Surrogate-model predictions

Calculations on the S_O–Hf_Y pair in C-type yttrium oxide with ML-predicted HSE06 yield a pair binding energy ((Hf_Y-S_O)[+] from Hf_Y[+] + S_O[0], positive means attraction) of 0.3 eV.
Calculations on the Zn_Ge–P_Ge pair in hexagonal germanium dioxide with surrogate HSE06 yield a pair binding energy ((P_Ge-Zn_Ge)[+] from P_Ge[+] + Zn_Ge[0], positive means attraction) of 0.71 eV.
With surrogate HSE06, we obtain for the Be_i–Cl_N pair in c-boron nitride a pair binding energy (Fermi level at the valence band maximum, positive means attraction) of -2.64 eV.
Calculations on Si on Al's site next to interstitial Li in alpha-Al2O3 (R-3c) with ML-HSE06 yield a pair binding energy ((Si_Al-Li_i)[2+] from Si_Al[+] + Li_i[+], positive means attraction) of -0.36 eV.
With ML-HSE06, we obtain for the Mn_Hf–Ca_Hf pair in monoclinic hafnium oxide a pair binding energy ((Ca_Hf-Mn_Hf)[2-] from Ca_Hf[2-] + Mn_Hf[0], positive means attraction) of 0.31 eV.
With ML-HSE06, we obtain for Be on In's site next to interstitial In in bixbyite In2O3 (Ia-3) a pair binding energy (neutral pair from neutral constituents, positive means attraction) of 4.48 eV.
Calculations on F on S's site next to Ta on W's site in 2H-WS2 (P63/mmc) with estimated HSE06 yield a pair binding energy (Fermi level at the valence band maximum, positive means attraction) of 0.96 eV.
With ML-predicted HSE06, we obtain for a Re-for-Sn substitution complexed with a H interstitial in alpha-tin(II) oxide a pair binding energy ((Re_Sn-H_i)[2+] from Re_Sn[+] + H_i[+], positive means attraction) of 0.04 eV.
Calculations on Ba on Zr's site next to La on Zr's site in monoclinic ZrO2 (P21/c) with surrogate HSE06 yield a pair binding energy (neutral pair from neutral constituents, positive means attraction) of 0.63 eV.
With ML-predicted HSE06, we obtain for the Ti_Si–Ca_C pair in 4H-silicon carbide a pair binding energy ((Ca_C-Ti_Si)[+] from Ca_C[+] + Ti_Si[0], positive means attraction) of 1.21 eV.
With ML-predicted HSE06, we obtain for the Re_Al–O_N pair in w-aluminum nitride a pair binding energy ((O_N-Re_Al)[3+] from O_N[+] + Re_Al[2+], positive means attraction) of -1.59 eV.
Calculations on the H_i–P_O pair in rock-salt magnesium oxide with ML-estimated HSE06 yield a pair binding energy ((P_O-H_i)[6+] from P_O[5+] + H_i[+], positive means attraction) of -1.23 eV.